Estimated by a model fitted to DFT

- corundum (Al2O3), (Ga_O–N_O) defect complex: estimated hybrid DFT (HSE06) (remark: shallow levels aren't counted) (1+/0) CTL above the VBM 3.49 eV